Surrogate-model predictions

hexagonal La2O3 (space group P-3m1), single Be interstitial next to Ni substituting for La | ML-estimated HSE06 (remark: shallow levels aren't counted) | (-1/-3) level measured from the valence band maximum: 4.52 eV
alpha-gallium mononitride, complex formed by a germanium substitutional on gallium and an interstitial vanadium atom | ML-predicted HSE (remark: shallow levels aren't counted) | (1+/0) defect level above the top of the valence band: 3.08 eV
SiGe, ordered as zinc blende (the real alloy is random), S-on-Si substitution and one N atom in place of a host Ge atom side by side | ML-HSE06 (remark: shallow levels aren't counted) | transition level above valence band (+1/0): 0.92 eV
rutile (TiO2), nearest-neighbour configuration of substitutional Nb on the Ti site and a single Sc atom replacing Ti | ML-predicted HSE06 (remark: shallow levels aren't counted) | thermodynamic charge transition level (+2/+1) from the valence band: 0.28 eV
silicon, Br_Si-V_Si complex | estimated HSE06 (remark: shallow levels aren't counted) | energy of the +1/0 transition above the valence band top: 0.87 eV
zinc-blende GaSb, vacancy on the Ga sublattice and one As atom in place of a host Sb atom on neighbouring sites | estimated HSE06 (remark: shallow levels aren't counted) | -2/-3 ionization level above the VBM: 0.48 eV
tetragonal SrTiO3 (space group I4/mcm), Sr interstitial and the Ni interstitial side by side | ML-estimated HSE06 (remark: shallow levels aren't counted) | transition level above valence band (+4/+3): 1.84 eV
polar orthorhombic HfO2, complex of the Cr_i defect and one Sn atom in place of a host Hf atom at nearest-neighbour separation | ML-predicted HSE06 (remark: shallow levels aren't counted) | energy of the +1/0 transition above the valence band top: 3.78 eV